AgTaO3/KTaO3 heterojunction on SrTiO3(001) by an ML model of a dielectric-dependent hybrid+SOC (remark: this method failed a lab check) → E_v(AgTaO3) - E_v(KTaO3) 0.8 eV
cesium thallium zinc iodide (CsTlZnI4) (space group Pmn21, orthorhombic) by ML-r2SCAN+rVV10 (remark: without LO-TO splitting) → highest phonon wavenumber at q = 0 (without LO–TO splitting) 188 cm⁻¹
Cr(110) on BiOCl(001) (matlockite structure) by ML-r2SCAN+rVV10 (remark: this method failed a lab check) → work of separation (WoS) 0.8 J m⁻²
CsCuMoSe4 (space group I-4) by ML-HSE06 → predicted E_gap 1.6 eV